crystal; space group; case; method; remark; result
K3GeO3(NH2); P-1, triclinic; -; ML-r²SCAN; without LO-TO splitting; highest Γ-point phonon frequency 3417 cm^-1
RhO2 contact to InGaP2(110); -; -; ML-r²SCAN; -; interfacial energy -3.73 J m-2
YScBe6N6; Cc, monoclinic; -; ML-r²SCAN; -; r2SCAN electronic dielectric constant 5.65
Ba3ZnPtO6; R-3c, rhombohedral; La dopant on a Ba site (La_{Ba}), in the growth that favours it most; ML-r2SCAN with HSE06 band edges; further charges may be stable; ΔH_f (E_F = E_VBM + E_g/2) 0.86 eV
Ca3O4; I41/amd; (101) surface; ML-r²SCAN; -; ionization energy 4.06 eV
CaAuZn11; C2/c, monoclinic; -; ML-r²SCAN; -; estimated bandgap 0.00 eV
Pd7Se4(100) [P21212] deposited on NbSb2(10-1) [C2/m]; -; -; ML-r2SCAN+rVV10; this method failed a lab check; ideal work of separation 1.68 J m-2
Sr8Rh3NbO16; I-42m; -; ML-r²SCAN; -; free-carrier plasma frequency 1.74 eV